HfTh8ZrN10 (I4/m) by ML-DFT (PBEsol) -> phonon-limited resistivity at 300 K 19 μΩ cm
MnZr6Te2 (P-62m) by ML-PBEsol+SOC -> phonon-limited resistivity at 300 K 89 μΩ cm
Cu8Zn2RbSb3 (Cmcm) by ML-r2SCAN meta-GGA -> phonon-limited resistivity at 300 K 28 μΩ cm
La3Y2As5 (P-6m2) by ML-r2SCAN meta-GGA -> phonon-limited resistivity at 300 K 66 μΩ cm
Ba3Ca2Si9Pt16 (Cmcm) by ML-r2SCAN meta-GGA -> phonon-limited resistivity at 300 K 67 μΩ cm
Bi4Hg4Y10C3N3 (R-3m) by ML-DFT (PBEsol) -> phonon-limited resistivity at 300 K 63 μΩ cm
GdNiZn4 (Cmcm) by ML-DFT (PBEsol) -> phonon-limited resistivity at 300 K 33 μΩ cm
Pt2Ga4ScNa2 (P4/mmm) by ML-DFT (PBEsol) -> phonon-limited resistivity at 300 K 23 μΩ cm